* Zn10Ir2Ca [Fmmm]: ML-DFT-r2SCAN least unscreened plasma energy over polarisations 4.18 eV
* Sc2FeSnSi [C2/m]: ML-DFT-r2SCAN least unscreened plasma energy over polarisations 1.39 eV
* CuCa2Ge [P21/m]: ML-DFT-r2SCAN least unscreened plasma energy over polarisations 1.64 eV
* Rh2AsSi4 [R-3m]: ML-DFT-r2SCAN least unscreened plasma energy over polarisations 3.87 eV
* Pd9Hf2Zn [P4/mmm]: ML-DFT-r2SCAN least unscreened plasma energy over polarisations 2.96 eV
* OPt2GaSn [P4/nmm]: ML-DFT-r2SCAN least unscreened plasma energy over polarisations 2.86 eV
* Bi2Al6Ir [Amm2]: ML-r2SCAN+rVV10 least unscreened plasma energy over polarisations 3.01 eV
* AgNi5Zn2Y2As3 [R-3]: ML-DFT-r2SCAN least unscreened plasma energy over polarisations 2.67 eV
* CuAlCeGe2 [I-4m2]: ML-DFT-r2SCAN least unscreened plasma energy over polarisations 2.97 eV
* NbFe2Rh [I-4m2]: ML-DFT-r2SCAN least unscreened plasma energy over polarisations 4.12 eV
* Ga2Ni2Mn [Pmmn]: ML-DFT-r2SCAN least unscreened plasma energy over polarisations 4.14 eV
* CuAl4C3 [P63/mmc]: ML-DFT-r2SCAN least unscreened plasma energy over polarisations 1.34 eV